A fitted model's guesses for materials that may not exist (not calculations):

ML-r²SCAN+rVV10 run on C₈H₁₀F₂N₆Zn [P-1] finished: conduction-band effective mass = 7.0 m_e
ML-r2SCAN run on Ba3Nb6O11 [P-3m1] finished: conduction-band effective mass = 1.65 m_e